| Formula | Space group | Case | Theory | Remark | Result |
|---|---|---|---|---|---|
| In9Fe4As3O24 | P2/m | - | ML-r2SCAN+U | - | high-frequency relative permittivity 4.65 |
| Ge₈Te₇S | R3m, #160 | As_{Te} center | ML-HSE | further charges may be stable | (0/-) acceptor level above the valence band 0.00 eV |
| Bi(0001) on Li-ended LiAlO2(101) (γ-LiAlO2 structure) | - | - | ML-r2SCAN+rVV10 | this method failed a lab check | interfacial work of separation 0.25 J m-2 |
| MgSiN₂(010)–Pd(001) interface | - | - | ML-r2SCAN+rVV10 with HSE06 band edges | - | n-type barrier height 3.39 eV |